## K3Rh3NpS8 (R-3m)
ML-GW (G₀W₀@r2SCAN) results
estimated band-gap energy: 1.56 eV

## NiAl (110) on Y2SiO5 (−111)
ML-r2SCAN+rVV10 with HSE06 band edges results
Ec − EF at the interface: 2.72 eV

## MoCo6Hg32NaSe40 (#81)
ML-r2SCAN+rVV10 results
G: 12.9 GPa

## Cr (110) on MgCO3 (10−14)
ML-r2SCAN+rVV10 results
remark: this method failed a lab check
ideal work of separation: 0.80 J/m^2

## SrPaSbO6 (P-31c)
ML-r²SCAN results
effective mass of electrons: 12.7 m0

## BiSnAu2 (#6)
ML-r²SCAN results
formation energy per atom: -0.04 eV/atom

## PaFr2F6 (#164)
ML-r²SCAN results
B0: 30.8 GPa

## amorphous W38In24Si22Ga16 oxide
ML-r2SCAN with HSE06's shift results
remark: a learned potential made the glass; this method failed a lab check
estimated Eg (Tauc): 4.27 eV

## YCuSe3 (P21/c), neutral Cu vacancy, Cu-rich
ML-r²SCAN results
formation enthalpy: 0.45 eV

## Co (0001) on Ni2B (101)
ML-r2SCAN+rVV10 results
remark: this method failed a lab check
ideal work of separation: 4.38 J/m^2

## In0.3125Ga0.6875As0.375Sb0.625/AlxGa1−xSb (x = 0.1875), pseudomorphic on InAs(001)
ML-HSE06 + spin-orbit coupling results
remark: this method failed a lab check
hole barrier from In0.3125Ga0.6875As0.375Sb0.625 into Al0.1875Ga0.8125Sb: -0.07 eV

## Be2Si (Fm-3m), Ag on Be's site, in the growth that favours it most
ML-r2SCAN with HSE06 band edges results
remark: further charges may be stable
ΔHf (EF = E_VBM + Eg/2): 1.47 eV

## In0.25Al0.125Ga0.625As/Ge, pseudomorphic on GaAs(001)
ML-HSE06 + spin-orbit coupling results
remark: this method failed a lab check
hole barrier from In0.25Al0.125Ga0.625As into Ge: -0.53 eV

## Ta (110) on Sb2O3 (100)
ML-r2SCAN+rVV10 with HSE06 band edges results
Ec − EF at the interface: 1.08 eV

## amorphous Ge28S72
ML-r2SCAN+D3 results
remark: a learned potential made the glass
formation energy per atom: -0.22 eV/atom

## Al2Ge2O7 (#227)
ML-r²SCAN results
ion-clamped dielectric constant (r²SCAN): 3.69